Rough figures, taken from calculations and perturbed at random.

According to approximate r2SCAN+rVV10 with HSE06 band edges, the conduction band offset ΔEc (positive if lower in the bottom layer) for InOBr/ZrSeS bilayer equals about 0.7 eV.
[approximate r2SCAN] The E(d = 5.08 Å) − E(nearest pair) for q = +1 (lowest found) for the vacancy-Re pair (V_S–Re_Mo) in 2H-MoS2 (P63/mmc) is about 0.02 eV.
Turning to the Ta-N pair (Ta_Hf–N_O) in ferroelectric orthorhombic HfO2, the approximate r2SCAN triple donor level (3+/2+) above Ev amounts to about 0.89 eV.
In the approximate HSE06 description of the F-Ca pair (F_i–Ca_Hf) in m-HfO2 (remark: Ca_Hf–F_i(-1) can rearrange into a lower defect; the host may rearrange around Ca_Hf–F_i(-1); Ca_Hf–F_i can rearrange into a lower defect), the transition level (−/3−) above Ev is about 1.9 eV.
The approximate r2SCAN number for the energy of segregation per defect of a Σ5(310) copper grain boundary with co-segregated interstitial sulfur (site 1) and interstitial oxygen (site 2) is about -1.54 eV.
Entry for Pb in place of Ge or Si at the interface of Ge on Si(111) (1.95×10¹⁴ per cm²): approximate HSE06 dopant segregation energy (interface minus Ge bulk) = about -0.1 eV.
In this work, the valence band offset ΔEv (positive if lower in the top layer) for GeSe/WS2 bilayer (remark: this method failed a lab check: barrier for holes) at the approximate r2SCAN+rVV10 with HSE06 band edges level is about -0.4 eV.
Estimated transition level (2+/0) above Ev for the Y-N pair (Y_La–N_O) in hexagonal La2O3 (P-3m1) (remark: the host may rearrange around N_O–Y_La(+2)) (approximate HSE06): about 1.87 eV.
If you need the ΦBn shift for the In-for-Si substitution in layer 3 of a-Ti0.50Si0.50/Si interface sample 2 (site 4, NN: 1 Ti + 4 Si), approximate r2SCAN (VASP, relaxed) gives about 0.25 eV.
The entry for F migration by the vacancy mechanism in Al2O3 (C2/m, θ-phase, on O's site, paired with a vacancy of O, charge +1) (remark: At the highest saddle the closed shell isn't the lowest electronic state) records the approximate HSE06 migration energy barrier along the [0 1 0] direction as 4.3 eV.
